Estimates, from a fitted model

For each compound: ML-estimated band gap [eV]; ML-estimated enthalpy of formation [eV/atom]; ML-estimated bulk modulus [gigapascals]
K0.9Tl0.1PrGeSe4, 2.18 -1.3 23.8
RbI0.5Cl0.5O3, 4.84 -0.9 18.8
Ga3Te2.7Se0.3, 1.57 -0.56 33.1
Cs2LiSbCl6, 3.46 -1.8 17.3
GeSb2, 0.44 -0.03 40.2
Li0.5Fe1.75SnS3.4O0.6, 1.22 -0.77 57
Ho1.92Ga0.08CuS3.5, 2.07 -1.8 75
LaCo2BiO6, 0.92 -1.9 146
Cd3As0.2P1.8, 0.52 -0.21 64
YMgO3, 5.38 -3.3 151
Gd0.9Sc1.1Se3, 1.20 -2.0 69
Ca3Se3ClO8, 4.77 -2.1 48.9
BeAs2Sn, 1.20 -0.19 70
PtSnS, 0.82 -0.67 144
Cs2CdGe0.6Si2.4Se8, 2.55 -0.9 19.4
Ba2BiInTe5, 1.18 -1.1 31.7
Na1.6K0.4OsBr6, 1.74 -1.0 13.2
Cs2KIn0.08Fe0.92Cl6, 2.24 -1.9 18.7
ErPrTe3, 0.83 -1.6 52
Cd3As1.01P0.99, 0.21 -0.20 60
SrSnZnO4, 3.75 -2.3 123
Ag0.92Cu0.08CN, 3.86 0.49 26.5
Bi1.8Sb0.2S3, 1.26 -0.31 36.2
RbHg2Br5 (I4/mcm), 3.03 -0.9 13.8